cubic TaN(100)/Ag2SO4(111) stack by ML-r2SCAN+rVV10 with HSE06 band edges (remark: this method failed a lab check) => electron barrier height 0.46 eV
Pd(100)/BeO(0001)A stack by ML-r2SCAN+rVV10 with HSE06 band edges (remark: this method failed a lab check) => electron barrier height 5.52 eV
Co2B(110)/InGaP2(100) [zincblende (110)] stack by ML-r2SCAN+rVV10 with HSE06 band edges (remark: this method failed a lab check) => electron barrier height 0.88 eV
VIr3(110)/V2MoO8(010) stack by ML-r2SCAN+rVV10 with HSE06 band edges (remark: this method failed a lab check) => electron barrier height -0.16 eV
Ir2P(111)/InSe(0001) [P63/mmc] stack by ML-r2SCAN+rVV10 with HSE06 band edges (remark: this method failed a lab check) => electron barrier height 0.05 eV
Sm(0001)/LiI(100) stack by ML-r2SCAN+rVV10 with HSE06 band edges (remark: this method failed a lab check; 4f levels left out) => electron barrier height 1.35 eV
LaMg(110)/Sb2S3(100) stack by ML-r2SCAN+rVV10 with HSE06 band edges (remark: this method failed a lab check) => electron barrier height 0.46 eV
P6/mmm ThNi2(10-10) on Fm-3m SrSe(100) by ML-r2SCAN+rVV10 with HSE06 band edges (remark: this method failed a lab check) => electron barrier height 0.84 eV
MoP2(021)/MoSe2(0001) stack by ML-r2SCAN+rVV10 with HSE06 band edges (remark: this method failed a lab check) => electron barrier height 0.74 eV
P63/mmc Ti(0001) on P42/mnm MgSb2O6(100) by ML-r2SCAN+rVV10 with HSE06 band edges (remark: this method failed a lab check) => electron barrier height -0.37 eV
P63/mmc Ti2GaN(0001) on Fm-3m CaSe(100) by ML-r2SCAN+rVV10 with HSE06 band edges (remark: this method failed a lab check) => electron barrier height 0.07 eV
Nb2Se(100)/NdSe2(100) stack by ML-r2SCAN+rVV10 with HSE06 band edges (remark: this method failed a lab check; 4f levels left out) => electron barrier height -0.19 eV